Surrogate-model predictions

Calculations on B on Hf's site next to Sc on Hf's site in monoclinic HfO2 with estimated HSE06 yield a complex binding energy with E_F at the conduction band's bottom of -0.39 eV. Calculations on Bi in place of one C atom next to Ge on the Si site in 3C-SiC with surrogate HSE06 yield a binding energy (positive if they attract) (Bi_C(+2) + Ge_Si(0) → Bi_C–Ge_Si(+2)) of -0.07 eV.